Surrogate-model predictions for materials that may not exist (not calculations).

RbPTeO6 [P312], neutral V_O center, oxygen chemical potential at its upper limit
functional: ML-r²SCAN
E_f: 2.45 eV

Li4Ni4In [I4/mmm], (101)-oriented surface
functional: ML-r²SCAN
workfunction: 3.02 eV

ZnBeS2 [P-4m2]
functional: ML-HSEsol
remark: without LO-TO splitting
ω_max(Γ): 576 cm^-1

Au3AlO2 [R-3m]
functional: ML-r²SCAN
K0: 162 GPa

Sr2Ir2In2O [C2/m]
functional: ML-r²SCAN
modulus of rigidity: 28.8 GPa

Cs2DyScTe4 [P2/m]
functional: ML-r²SCAN+rVV10
effective hole mass: 0.50 m0

osmium(0001) deposited on lanthanum scandate (010)
functional: ML-r²SCAN+rVV10 with HSE06 band edges
n-type Schottky barrier: 3.13 eV

In12Fe2Ag2Se13S9 [P1]
functional: ML-r²SCAN
effective hole mass: 3.2 m0

CsRbSiHgSe2S2 [Fddd]
functional: ML-r²SCAN
effective hole mass: 1.93 m0

BaSrIn6AgAu [I4mm], (100)-oriented surface
functional: ML-r²SCAN
workfunction: 3.67 eV

a-Co9Fe68Mg15Zr8
functional: ML-r²SCAN
remark: a learned potential made the glass
mass density: 6.54 g/cm³

molybdenum disilicide (110) on a Co2AlSi2(0001) substrate
functional: ML-r²SCAN+rVV10
remark: this method failed a lab check
interface separation energy: 3.06 J/m^2

K2SnSi3O9 [P21/m]
functional: ML-r²SCAN+rVV10
modulus of rigidity: 43.3 GPa

In0.1875Al0.125Ga0.6875As/InxAl1−xAs (x = 0.1875) heterojunction grown on In0.0625Al0.9375As(001)
functional: ML-HSE06 + SOC
remark: this method failed a lab check
conduction band offset (In0.1875Al0.8125As relative to In0.1875Al0.125Ga0.6875As): 0.33 eV

cobalt(0001) deposited on Ti-terminated Ti2AlC(0001)
functional: ML-r²SCAN+rVV10
remark: this method failed a lab check
work of interfacial separation per unit area: 5.10 J/m^2

Sc2O3 [Pbcn], migration of the O vacancy, ion charge: -2, path: the easiest
functional: ML-r²SCAN on a learned potential's paths
activation barrier for hopping: 0.82 eV

CdGaAlSiAs4 [P2221], migration of the Al vacancy, ion charge: 1, path: the easiest
functional: ML-HSE06 on a learned potential's paths
activation barrier for hopping: 1.75 eV

Lu4NiCu2Zn [Fmmm]
functional: ML-r²SCAN
plasma frequency: 4.65 eV

Nb9O21(TaO4) [I-4], (211)-oriented surface, from the bulk band edges
functional: ML-HSE06
ionization potential: 8.49 eV

film of strontium orthovanadate (01-12) on Zr3GeO8(001)
functional: ML-r²SCAN+rVV10 with HSE06 band edges
valence band offset (Sr3V2O8 relative to Zr3GeO8): 0.11 eV

Ba3YbRu2O9 [P63/mmc], (10-14)-oriented surface
functional: ML-r²SCAN
surface energy per unit area: 1.16 J/m^2

Y3MnB7 [Cmcm], (101)-oriented surface
functional: ML-r²SCAN
surface energy per unit area: 2.04 J/m^2

KZnAlAs2 [P3m1], K vacancy, in the growth that favours it most
functional: ML-r²SCAN with HSE06 band edges
remark: further charges may be stable
E_form (EF at midgap): -0.15 eV

Cd4SeO3 [C2/m]
functional: ML-DD-r²SCANH with spin-orbit coupling
estimated band-gap energy: 0.77 eV

non-crystalline Hf0.68In0.32O1.84
functional: ML-r²SCAN with HSE06's shift
remark: a learned potential made the glass; this method failed a lab check
estimated optical band gap (Tauc): 4.25 eV

Ti3O5(OH)2 [C2/m]
functional: ML-r²SCAN+rVV10
estimated band-gap energy: 3.39 eV

interface between TaIr3 and InGaAs2(001)
functional: ML-r²SCAN
interfacial energy: 1.39 J/m^2

Np8Br7ClO16 [P-1], O migration by the vacancy mechanism, charge: -2, path: the easiest
functional: ML-r²SCAN on a learned potential's paths
activation barrier for hopping: 0.82 eV

SrLi2HgSeO3 [P-1]
functional: ML-r²SCAN
remark: without LO-TO splitting
ω_max(Γ): 681 cm^-1

LaPd2Ge2 [I4/mmm], (301) surface
functional: ML-r²SCAN
workfunction: 3.75 eV

ScNi2Ga on Si(111), with segregated Zn
functional: ML-r²SCAN
interfacial energy: -0.17 J/m^2

Sr2In2O5 [C2/m], H_i center
functional: ML-DD-RSH-CAM
remark: further charges may be stable
ε(+1/0) − Ev: 4.18 eV